All values below are estimates from a machine-learned model of what the named method would give, not calculations or measurements. Some random noise has been added.

We report the ML-HSE06 pair binding energy for neutral pair from neutral constituents (positive means attraction) for antimony on the hafnium site paired with a vacancy on the oxygen sublattice in hafnium zirconate (Pc, monoclinic, an ordered alloy) as 1.20 eV.
Based on ML-r2SCAN+rVV10, the work of separation after relaxation for the Ir(111)/B-terminated VB2(0001) interface with 3.7 F atoms per square nanometre (remark: this method has passed no lab check, and failed one on pairs that react) is estimated at 1.4 J/m².
For Cu on Si's site next to S on Si's site in zinc-blende SiGe (F-43m, an ordered alloy), the complex binding energy (neutral pair from neutral constituents, positive if bound) at the ML-HSE06 level of theory is about 1.9 eV.
For the relaxed film-substrate work of separation for a layer of Ir(111) on a substrate of RuO2(110) with 1.4e15 atoms/cm² of N sandwiched between them (remark: this method has passed no lab check, and failed one on pairs that react), the ML-r2SCAN+rVV10 value is 0.3 J/m².
Result for a nearest-neighbor Ruᵢ–Cr(La) pair in hexagonal lanthanum sesquioxide (#164), ML-HSE06 level, pair binding energy (neutral pair from neutral constituents, isolated defects minus complex): 2.7 eV.
We consider a scandium substitutional on boron next to the hydrogen interstitial in hexagonal boron nitride, for which the ML-HSE06 pair binding energy for neutral pair from neutral constituents (isolated defects minus complex) is 1.9 eV.
Property: relaxed film-substrate work of separation; system: Sn(100)/NbO(110) with B at 8.0 atoms per nm² between film and substrate (remark: not checked against measurements); ML-r2SCAN value: 1.1 J/m².
The table lists the ML-HSE06 binding energy (positive if they attract) (between neutral defects) for a Ta interstitial neighboring a Mn interstitial in zinc-blende SiGe (ordered alloy phase) as 1.2 eV.
Applied to the gallium–silicon complex (Ga(La)–Si(O)) in A-lanthana, ML-HSE06 gives the binding energy of the complex (> 0 is attractive) for neutral defects as 1.8 eV.
We report the ML-HSE06 binding energy for neutral defects (positive if bound) for the Pd$_{i}$–Sb$_{Al}$ pair in 2H-aluminium nitride as 1.78 eV.
